Machine-learning estimates for known or invented materials (not calculations)

When tetragonal FeCoAu2 [P4/nmm, No. 129] is calculated with ML-r²SCAN, the CIE 1976 lightness is 82.5.
We ran ML-r²SCAN on NiBeSi [Aea2] and found that its CIE 1976 lightness is 76.7.
When LaPdAu [P-62m] is calculated with ML-r²SCAN, the CIE 1976 lightness is 71.6.
When Dy2CdGe2 [P4/mbm] is calculated with ML-r²SCAN, the CIE 1976 lightness is 74.9.
We ran ML-r²SCAN on hexagonal LaIn2Al3 [P6/mmm, No. 191] and found that its CIE 1976 lightness is 87.3.
When orthorhombic CaGe5 [Immm, No. 71] is calculated with ML-r²SCAN, the CIE 1976 lightness is 85.9.
When monoclinic Co3GaMg [C2/c, No. 15] is calculated with ML-r²SCAN, the CIE 1976 lightness is 79.7.
We ran ML-r²SCAN on Sc3PS2 [Immm] and found that its CIE 1976 lightness is 46.6.
When Hf2Al4Cu8MoPt2 [P4mm] is calculated with ML-r²SCAN, the CIE 1976 lightness is 77.4.
We ran ML-r²SCAN on YCaSn6 [P-6m2] and found that its CIE 1976 lightness is 88.5.
We ran ML-r²SCAN on CaMnBeP2 [P-6m2] and found that its CIE 1976 lightness is 66.3.
When orthorhombic Cr3Ga [Pmmm, No. 47] is calculated with ML-r²SCAN, the CIE 1976 lightness is 75.4.
When monoclinic RuAg3Br2Cl6 [C2/m, No. 12] is calculated with ML-r²SCAN+rVV10, the CIE 1976 lightness is 52.3.
We ran ML-r²SCAN on Y2CuSi3 [Fmmm] and found that its CIE 1976 lightness is 77.2.
We ran ML-r²SCAN on hexagonal Sc3AgPd3Si2 [P-62m, No. 189] and found that its CIE 1976 lightness is 74.9.
When monoclinic BaMg11Au [C2/m, No. 12] is calculated with ML-r²SCAN, the CIE 1976 lightness is 90.9.
We ran ML-r²SCAN on tetragonal YZn2Sn [P4/mmm, No. 123] and found that its CIE 1976 lightness is 86.0.
We ran ML-r²SCAN on rhombohedral Zr2BiN [R3m, No. 160] and found that its CIE 1976 lightness is 78.4.
When Ag5Sn3 [I4/mcm] is calculated with ML-r²SCAN, the CIE 1976 lightness is 89.0.
We ran ML-r²SCAN on tetragonal LaTaPt6 [P4/mmm, No. 123] and found that its CIE 1976 lightness is 79.7.
We ran ML-r²SCAN on tetragonal NdOs2Ga2C [P4/mmm, No. 123] and found that its CIE 1976 lightness is 72.3.
When tetragonal Pd14AlBi [P4/mmm, No. 123] is calculated with ML-r²SCAN, the CIE 1976 lightness is 83.9.
When orthorhombic Ag5Pt6Sb [Immm, No. 71] is calculated with ML-r²SCAN, the CIE 1976 lightness is 80.2.
When trigonal Sc5Mg6Zr [P-3m1, No. 164] is calculated with ML-r²SCAN, the CIE 1976 lightness is 79.9.